Values estimated by a neural network for possibly hypothetical materials

| compound | symmetry | case | theory | lattice thermal conductivity κl in the absence of isotopic disorder [W/m·K] |
|---|---|---|---|---|
| rhombohedral Ca₃Bi₂Se₆ | R3̄m, No. 166 | at T = 300 K | ML-r²SCAN+rVV10 | 2.47 |